Surrogate-model predictions

Immm V3B4(001) on I-42d ZnGeP2(100) by ML-estimated r2SCAN+rVV10 (remark: this method failed a lab check: work of separation) => work of separation 2.91 J/m²
Fd$\bar{3}$m MgAl$_{2}$O$_{4}$(100)/Cc Ga$_{2}$Se$_{3}$(010) by ML-estimated r2SCAN+rVV10 => work of separation 1.42 J/m²
AgMg(110)/SrVO$_{3}$(110) (cubic perovskite structure) interface by ML-estimated r2SCAN+rVV10 (remark: this method has passed no lab check, and failed one on pairs that react) => work of separation 1.23 J/m²
P4/mmm TaRu(101)/Fd$\bar{3}$m Fe$_{3}$O$_{4}$(100) by ML-estimated r2SCAN+rVV10 => work of separation 3.4 J/m²
F$\bar{4}$3m BAs(110)/Pm$\bar{3}$m ScF$_{3}$(110) by ML-estimated r2SCAN+rVV10 => work of separation 0.84 J/m²
Fd$\bar{3}$m LaPt$_{2}$(110)/Fm$\bar{3}$m LaBi(100) by ML-estimated r2SCAN+rVV10 => work of separation 1.69 J/m²
I$\bar{4}$3d Cu$_{15}$Si$_{4}$(100)/P2$_{1}$3 CoSi(100) by ML-estimated r2SCAN+rVV10 => work of separation 2.92 J/m²
P$\bar{3}$m1 Sb$_{2}$Te(0001)/P$\bar{3}$m1 CaMg$_{2}$Sb$_{2}$(0001) by ML-estimated r2SCAN+rVV10 (remark: this method failed a lab check: work of separation) => work of separation 0.36 J/m²
P4/mcc NbTe4(110) on Pm-3m AuZn(110) by ML-estimated r2SCAN+rVV10 => work of separation 0.78 J/m²
Pmmn CuTe(001)/I4/mcm Co$_{2}$B(101) by ML-estimated r2SCAN+rVV10 => work of separation 1.23 J/m²
P$\bar{4}$2$_{1}$c Pd$_{4}$S(100)/Pm$\bar{3}$m TbMg(110) by ML-estimated r2SCAN+rVV10 => work of separation 3.76 J/m²
Pm$\bar{3}$m SrMg(110)/Fm$\bar{3}$m KBr(110) by ML-estimated r2SCAN+rVV10 (remark: this method failed a lab check: work of separation) => work of separation 0.38 J/m²
P-6m2 MoP(10-10) on R-3m NaRhO2(0001) by ML-estimated r2SCAN+rVV10 (remark: this method failed a lab check: work of separation) => work of separation 1.09 J/m²
Fm$\bar{3}$m DyH$_{2}$(110)/I4/mmm MoSi$_{2}$(001) by ML-estimated r2SCAN+rVV10 => work of separation 2.06 J/m²
P$\bar{3}$m1 ZrTe$_{2}$(0001)/Pm$\bar{3}$m ScAl$_{3}$(111) by ML-estimated r2SCAN+rVV10 => work of separation 0.79 J/m²
P63/mmc Mg(0001) on Fm-3m TaN(100) by ML-estimated r2SCAN+rVV10 => work of separation 1.34 J/m²
P6$_{3}$/mmc NbSe$_{2}$(0001)/Fm$\bar{3}$m SrS(100) by ML-estimated r2SCAN+rVV10 (remark: this method failed a lab check: work of separation) => work of separation 0.46 J/m²
Pm$\bar{3}$m SrTiO$_{3}$(100)/I4$_{1}$/amd ThCl$_{4}$(001) by ML-estimated r2SCAN+rVV10 => work of separation 0.95 J/m²
P4$_{2}$/mnm SnO$_{2}$(100)/Fm$\bar{3}$m KBr(110) by ML-estimated r2SCAN+rVV10 => work of separation 0.72 J/m²
Na(110)/VB(111) (CrB structure) interface by ML-estimated r2SCAN+rVV10 (remark: this method has passed no lab check, and failed one on pairs that react) => work of separation 1.34 J/m²
Cmmm Ta$_{5}$B$_{6}$(010)/C2/c BiVO$_{4}$(010) by ML-estimated r2SCAN+rVV10 (remark: this method failed a lab check: work of separation) => work of separation 1.67 J/m²
Al(001)/Ta$_{2}$C(01$\bar{1}$2) (anti-CdI2 structure) interface by ML-estimated r2SCAN+rVV10 (remark: this method has passed no lab check, and failed one on pairs that react) => work of separation 3.3 J/m²
Pnma Ir$_{3}$Si$_{4}$(100)/Imma BaAg$_{2}$(011) by ML-estimated r2SCAN+rVV10 => work of separation 1.8 J/m²
Pm-3m NbRh3(100) on R-3m Bi2GeTe4(0001) by ML-estimated r2SCAN+rVV10 (remark: this method failed a lab check: work of separation) => work of separation 2.29 J/m²